Machine-learning estimates, not calculations

Nb3Si2(110)/PrHg(111) stack; surrogate r2SCAN+rVV10; work of separation 2.76 J/m²
Pbcn FeAl3Si2(110) on Fm-3m Ni(111); surrogate r2SCAN+rVV10; work of separation 4.11 J/m²